Estimates for ideal, clean interfaces

When bcc Na(100)/hexagonal Ta2GaC(0001) is calculated with estimated r2SCAN+rVV10, the work of separation W_sep is 1.43 J m-2.

When CrB-type NiB(010)/NaCl-type ThGe(100) is calculated with estimated r2SCAN+rVV10, the work of separation W_sep is 2.83 J m-2.